Machine-learning estimates for real and hypothetical materials (not calculations).

| Crystal | Symmetry | Method | Remark | Estimated band gap [eV] |
|---|---|---|---|---|
| ThZr2O6 | Pnma | ML-HSE06 hybrid DFT | - | 5.57 |
| Sr4TiRuO8 | Cmmm | ML-HSE06 hybrid DFT | - | 1.52 |
| Hf3Cu4NiSbPd9 | Cmm2 | ML-HSE06 hybrid DFT | - | 0.00 |
| K2Na5Al3Cd2Sn2S14 | Pnnm | ML-HSE06 hybrid DFT | - | 3.17 |
| C26H32Pb2As6O12 | P-1 | ML-HSE06 hybrid DFT | - | 4.07 |
| Sr2AgBi2 | Cmc21 | ML-HSE06 hybrid DFT | - | 0.00 |
| PdSe2 | C2/c | ML-HSE06 hybrid DFT | - | 0.63 |
| Ba4Pu2Se | I-42d | ML-DD-r2SCANH with spin-orbit coupling | - | 0.50 |
| Mn8H5CrN2O2 | P21/c | ML-HSE06 hybrid DFT | - | 1.19 |
| UCr6P4 | P-6m2 | ML-HSE06 hybrid DFT | - | 0.00 |
| ZnBiSe | Pbca | an ML model of an optimally tuned hybrid with spin-orbit coupling | - | 0.63 |
| La4N2Cl | C2/m | ML-HSE06 hybrid DFT | - | 0.00 |
| ordered Cd0.5Mg0.5O | I-42d | ML-GW (G₀W₀@r2SCAN) | - | 3.14 |
| RaCo4O8 | R-3m | ML-HSE06 hybrid DFT | - | 1.87 |
| Sr3TiRuO7 | I4mm | ML-HSE06 hybrid DFT | - | 0.00 |
| K2AgGaP2 | Ibam | ML-HSE06 hybrid DFT | - | 1.45 |
| BiAg2Te3 | C2/m | ML-HSE06 hybrid DFT | - | 0.00 |
| CsTh2Sb3 | P-3m1 | ML-HSE06 hybrid DFT | - | 0.76 |
| SrS3I8 | Aem2 | ML-HSE06 hybrid DFT | - | 2.00 |
| RbNaThCl6 | Cc | ML-HSE06 hybrid DFT | - | 6.29 |
| Hf3MgBeCu6Se11 | P-1 | ML-HSE06 hybrid DFT | - | 1.58 |
| Cs3HSe2O8 phase III | - | ML-HSE06 hybrid DFT | - | 5.98 |
| SnB2O5 | P21/c | ML-HSEsol | - | 4.56 |
| Sr4Ni3CoS8 | Amm2 | ML-HSE06 hybrid DFT | - | 1.27 |
| Te6O | C2 | ML-HSE06 hybrid DFT | - | 0.51 |
| In3SbSe3 | Pnma | ML-HSE06 hybrid DFT | - | 1.18 |
| Nd3BeCrS7 | P63 | ML-HSE06 hybrid DFT | 4f levels left out | 2.10 |
| Th3ScNi6B12 | I-4 | ML-HSE06 hybrid DFT | - | 0.00 |
| Li6NiF8 | Fm-3m | ML-HSE06 hybrid DFT | - | 6.78 |
| AgFe4Ta7O24 | P2 | ML-HSE06 hybrid DFT | - | 2.96 |
| Rb3Mg2MnBr9 | P-3m1 | ML-HSE06 hybrid DFT | - | 4.28 |
| Yb2TeSO | P21/m | ML-HSE06 hybrid DFT | - | 0.23 |